# Learned estimates of DFT results for real and hypothetical materials

Q: What does ML-r2SCAN+rVV10 give for a neutral Se vacancy in CdGa2Se4 (Cccm) (Se-rich)?
A: The formation energy E_f is 2.56 eV.